Estimated by a model fitted to DFT

orthorhombic ScGe(001) on top of B2 LiTl(100); ML-predicted r2SCAN+rVV10; interface separation energy: 1.2 J m⁻²
cubic CoSi(111) on top of cubic Nb<sub>3</sub>Sn(110); ML-predicted r2SCAN+rVV10; interface separation energy: 4.5 J m⁻²
Al(001) on top of PbWO<sub>4</sub>(001); ML-predicted r2SCAN+rVV10 (remark: this method failed a lab check: a work of adhesion's change between two substrates); work of interfacial separation per unit area: 0.9 J m⁻²
In(101) on YAlO3(001) (orthorhombic perovskite structure); ML-predicted r2SCAN+rVV10 (remark: this method failed a lab check: a work of adhesion's change between two substrates); work of interfacial separation per unit area: 0.8 J m⁻²
hexagonal WC(10-11) on top of tetragonal CoPt(101); ML-predicted r2SCAN+rVV10; interface separation energy: 4.2 J m⁻²
cubic Fe<sub>3</sub>O<sub>4</sub>(111) on top of hexagonal Be(0001); ML-predicted r2SCAN+rVV10; interface separation energy: 2.4 J m⁻²
tetragonal SnO<sub>2</sub>(100) on top of thortveitite-type In<sub>2</sub>Si<sub>2</sub>O<sub>7</sub>(010); ML-predicted r2SCAN+rVV10; interface separation energy: 0.9 J m⁻²
P-31c Ti3O(10-11) on Im-3m Nb(110); ML-predicted r2SCAN+rVV10; interface separation energy: 3.8 J m⁻²